ZnSe (zinc selenide) (No. 186), Se-site N, in the growth environment that most promotes this defect by ML-r2SCAN+rVV10 with HSE06 band edges (remark: further charges may be stable) => formation energy for EF in the middle of the band gap 1.6 eV